# Learned estimates of DFT results for real and hypothetical materials

Calculations on Im-3m Ta(110) on R-3m RbLuS2(10-14) with ML-r2SCAN+rVV10 with HSE06 band edges (remark: this method failed a lab check) yield an n-type barrier height of 0.37 eV.

With ML-r2SCAN+rVV10 with HSE06 band edges, we obtain for a Ti3InN(100) contact on ZnTe(110) (remark: this method failed a lab check) an n-type barrier height of 0.88 eV.

With ML-r2SCAN+rVV10 with HSE06 band edges, we obtain for a LiPd(0001) contact on Zr3GeO8(101) (remark: this method failed a lab check) an n-type barrier height of 1.27 eV.

With ML-r2SCAN+rVV10 with HSE06 band edges, we obtain for Fm-3m LuS(100) on P-3m1 Mg3Nb6O11(10-10), fit 2 (remark: this method failed a lab check) an n-type barrier height of 0.52 eV.

With ML-r2SCAN+rVV10 with HSE06 band edges, we obtain for P63/mcm Ti5Si3(10-10) on P-421m AgYTe2(001), fit 2 (remark: this method failed a lab check) an n-type barrier height of 0.30 eV.

With ML-r2SCAN+rVV10 with HSE06 band edges, we obtain for Im-3m Cr(110) on Pbcn MgNb2O6(100) (remark: this method failed a lab check) an n-type barrier height of 0.98 eV.

With ML-r2SCAN+rVV10 with HSE06 band edges, we obtain for a Pd(111) contact on AlInAs2(100) [zincblende (110)] (remark: this method failed a lab check) an n-type barrier height of 0.54 eV.

With ML-r2SCAN+rVV10 with HSE06 band edges, we obtain for a MnPd(001) contact on AgLaOS(001) (remark: this method failed a lab check) an n-type barrier height of 1.25 eV.